Estimated by a model fitted to DFT

At the surrogate HSE06 level, the complex formed by Mn in an interstitial position and a S substitutional on Si (Mn$_\text{i}$–S$_\text{Si}$) in 4H-silicon carbide (#186) shows an association energy (positive if bound) for S$_\text{Si}^{+}$ + Mn$_\text{i}^{0}$ ⇌ (S$_\text{Si}$–Mn$_\text{i}$)$^{+}$ of 1.45 eV.

According to surrogate HSE06, the complex formed by a Zr substitutional on Hf and a Fe substitutional on Hf (ZrHf–FeHf) in hafnium dioxide (HfO$_{2}$) (#29) (remark: shallow levels aren't counted) has a (-/0) charge transition level below the CBM of 4.74 eV.

According to ML-predicted HSE06, the complex formed by a Zr substitutional on Al and a P substitutional on O (ZrAl–PO) in α-aluminium oxide (#167) has an association energy (positive if bound) for neutral defects of 3.5 eV.

According to estimated HSE06, the complex formed by a vacant Ga site and a C substitutional on O (VGa–CO) in beta-gallia (#12) (remark: shallow levels aren't counted) has a (3-/-) charge transition level above the VBM of 4.07 eV.